Surrogate-model predictions

| Compound | Space group | Case | Method | Binding energy (positive if they attract) (between neutral defects) [eV] |
|---|---|---|---|---|
| monoclinic HfO2 | P21/c | Mg on the Hf sublattice with the O interstitial as its nearest neighbour | ML-predicted HSE06 | 1.41 |